Machine-learning estimates, not calculations

{"compound": "orthorhombic Ag₂BaSnSe₄(001) on top of orthorhombic GeSe(100)", "method": "ML-estimated r2SCAN+rVV10", "ideal work of separation [J/m²]": 0.32}